All results below come from a machine-learned surrogate that estimates what the named method would give; none is a calculation or measurement. Some random noise has been added.

When the nearest-neighbour pair of the Sn-on-Ge substitution and the V_Ge defect in SiGe is treated with estimated HSE06, the neutral-pair binding energy is 1.16 eV.
The estimated HSE06 pairwise binding energy for the first-neighbour pair formed by Mn on a host lattice site and one Na atom in an interstitial position in Si (Fd-3m) (remark: all defects neutral) is 1.5 eV.
For a single W atom replacing Si and an interstitial C atom in adjacent positions in the SiGe, ordered as zinc blende (the real alloy is random) lattice, we find the estimated HSE06 neutral-state binding energy to be 2.6 eV.
For the defect-defect binding energy of silicon with H on a host lattice site sitting right next to an interstitial Cl atom (remark: all defects neutral), estimated HSE06 yields about 2.8 eV.
For O at an interstitial site attached to a vacancy decorated with two Bi on adjacent substitutional sites in Ge (remark: all defects neutral), the estimated HSE06 interstitial trapping energy is 1.7 eV.
For the incremental interstitial binding energy of the Sb2V complex in Ge after capturing an interstitial Li atom (remark: all defects neutral), estimated HSE06 yields 1.20 eV.
